Surrogate-model predictions

monoclinic HfO2, complex of boron in place of one hafnium atom and a N_i interstitial; ML-predicted HSE06; fixed-charge binding energy for B_Hf(-1) + N_i(-3) → B_Hf–N_i(-4) 0.66 eV
beta-Ga2O3, Cr_i-O_i pair; ML-HSE06; energy gain upon Cr_i(+2) + O_i(0) → Cr_i–O_i(+2) 0.62 eV
zinc-blende GaAs (F-43m), nearest-neighbour configuration of a single Cu atom replacing Ga and the Mg-on-Ga substitution; ML-HSE06; binding energy (positive if they attract) (Fermi level at the valence band's top) 0.16 eV
baddeleyite (ZrO2), Ti atom occupying a Zr site beside Li at a Zr site; ML-HSE06; binding energy of the -3 complex 0.38 eV
4H-silicon carbide, magnesium-on-carbon substitution neighboring a vanadium interstitial; surrogate HSE06 hybrid DFT; E_bind (positive if bound) for Mg_C²⁻ + vanadiumᵢ⁺ -> (Mg_C-vanadiumᵢ)⁻ 2.15 eV
hexagonal La2O3, N atom occupying an O site paired with a N atom at an interstitial site; ML-estimated HSE06; reaction energy gain for N_O(+4) + N_i(+2) → N_O–N_i(+6) 0.31 eV
beta-Si3N4 (P63/m), Sr on the Si sublattice and a vacant Si site on neighbouring sites; estimated HSE06; energy lowering upon pairing, Sr_Si(-2) + v_Si(-2) → Sr_Si–v_Si(-4) 0.14 eV
rutile GeO2, extra, interstitial Be atom beside an As_Ge substitution; estimated HSE06; energy gain upon As_Ge(+1) + Be_i(+2) → As_Ge–Be_i(+3) -0.7 eV
diamond cubic Si (Fd-3m), Pd on Si's site next to interstitial Co; surrogate HSE06; binding energy at E_F = the conduction band's bottom 1.17 eV
wurtzite GaN (P63mc), Re substituting for Ga and a single N interstitial side by side; ML-predicted HSE06; binding energy of the complex formed via Re_Ga(+2) + N_i(+1) → Re_Ga–N_i(+3) -0.2 eV
tungstenite (WS2) (P63/mmc), Cl on S's site next to Sn on W's site; ML-predicted HSE06; binding energy (positive if they attract) (Cl_S(+1) + Sn_W(-2) → Cl_S–Sn_W(-1)) 1.45 eV
wurtzite AlN (P63mc), substitutional zinc on the aluminum sublattice beside strontium substituting for aluminum; ML-estimated HSE06; binding energy associated with Sr_Al(0) + Zn_Al(-1) → Sr_Al–Zn_Al(-1) 0.45 eV